A fitted model's guesses for possibly hypothetical materials

formula  theory  remark  electron barrier [eV]
Ba3As2O8(01-12) (R-3m) contacted by PtGe2(110) (Pnnm)  ML-r2SCAN+rVV10 with HSE06 band edges  this method failed a lab check  2.06